## Br₆PaRb (No. 148)
ML-r²SCAN+rVV10 shifted to the HSE06 gap results
threshold energy for direct absorption of 10 per micrometer: 3.76 eV